Estimates, from a fitted model

Be2Ge | ML-estimated effective electron mass | 0.36 m₀
KBeSb | ML-estimated effective electron mass | 0.31 m₀
InGaSr2O5 | ML-estimated effective electron mass | 0.39 m₀